Neural-network predictions for real and hypothetical materials (not simulated directly).

Within ML-r²SCAN+rVV10, a-Si0.51H0.29Mo0.2 (ρ = 1.916 g/cm³) (remark: a learned potential made the glass) is found to have a Young's modulus of 87 GPa.

Zr0.61Hf0.39 amorphous alloy was studied in ML-DFT-r2SCAN (remark: a learned potential made the glass; the modulus is about 15% above a fully relaxed glass's), where its Young's modulus equals 71 GPa.

Within ML-r²SCAN+rVV10, a-As0.6Ge0.29S0.11 (remark: a learned potential made the glass) is found to have a Young's modulus of 41.0 GPa.

Within ML-r²SCAN+rVV10, a-Ta0.42Bi0.29Al0.24Ti0.05Ox (remark: a learned potential made the glass) is found to have a Young's modulus of 82 GPa.

amorphous Te43Al40Ta17 oxide was studied in ML-r²SCAN+rVV10 (remark: a learned potential made the glass), where its Young's modulus equals 72 GPa.

Within ML-r²SCAN+rVV10, a-Ge0.55Se0.27P0.18 (remark: a learned potential made the glass) is found to have a Young's modulus of 49.1 GPa.

Within ML-r²SCAN+rVV10, amorphous Sb22Ge20Sn16Ta42 (remark: a learned potential made the glass) is found to have a Young's modulus of 83 GPa.

Within ML-r²SCAN+rVV10, a-BH (atomic ratio B:H = 84:16, ρ = 2.302 g/cm³) (remark: a learned potential made the glass) is found to have a Young's modulus of 334 GPa.

Within ML-r²SCAN+rVV10, a-Sc0.38Zr0.28Ta0.19Mg0.15Ox (remark: a learned potential made the glass) is found to have a Young's modulus of 129 GPa.

Within ML-DFT-r2SCAN, Y0.75B0.09Si0.08Cr0.08 amorphous alloy (remark: a learned potential made the glass; the modulus is about 15% above a fully relaxed glass's) is found to have a Young's modulus of 45.1 GPa.

Within ML-r²SCAN+rVV10, amorphous La93Zr7 oxide (remark: a learned potential made the glass) is found to have a Young's modulus of 79 GPa.

a-Sn0.54Ga0.24Si0.15Al0.07Ox was studied in ML-r²SCAN+rVV10 (remark: a learned potential made the glass), where its Young's modulus equals 117 GPa.

amorphous C46B30Al24 oxynitride with 50% N was studied in ML-r²SCAN+rVV10 (remark: a learned potential made the glass), where its Young's modulus equals 107 GPa.

a-Ti0.55Te0.21Al0.12Ta0.12Ox was studied in ML-r²SCAN+rVV10 (remark: a learned potential made the glass), where its Young's modulus equals 93 GPa.

a-C0.84Si0.11Cu0.05 (ρ = 3.199 g/cm³) was studied in ML-r²SCAN+rVV10 (remark: a learned potential made the glass), where its Young's modulus equals 543 GPa.

Within ML-r²SCAN+rVV10, amorphous Zr38Y27La18Al17 oxide (remark: a learned potential made the glass) is found to have a Young's modulus of 118 GPa.

Within ML-r²SCAN+rVV10, amorphous Se52Zn40Ba8 oxide (remark: a learned potential made the glass) is found to have a Young's modulus of 45.4 GPa.

a-Si0.67P0.25W0.08 was studied in ML-DFT-r2SCAN (remark: a learned potential made the glass; the modulus is about 15% above a fully relaxed glass's), where its Young's modulus equals 98 GPa.

a-Ge0.38Te0.26Se0.21S0.15 was studied in ML-r²SCAN+rVV10 (remark: a learned potential made the glass), where its Young's modulus equals 22.3 GPa.

Within ML-r²SCAN+rVV10, amorphous Hf82Ni11Al7 oxide (remark: a learned potential made the glass) is found to have a Young's modulus of 149 GPa.

a-Fe0.52B0.43Co0.05 was studied in ML-DFT-r2SCAN (remark: a learned potential made the glass; the modulus is about 15% above a fully relaxed glass's), where its Young's modulus equals 233 GPa.

Within ML-r²SCAN+rVV10, a-LaAlBOx (La:Al:B = 53:25:22) (remark: a learned potential made the glass) is found to have a Young's modulus of 80 GPa.

amorphous Si59Li30Mg11 oxide was studied in ML-r²SCAN+rVV10 (remark: a learned potential made the glass), where its Young's modulus equals 72 GPa.

a-Ga0.44Te0.31Ge0.25 was studied in ML-r²SCAN+rVV10 (remark: a learned potential made the glass), where its Young's modulus equals 55 GPa.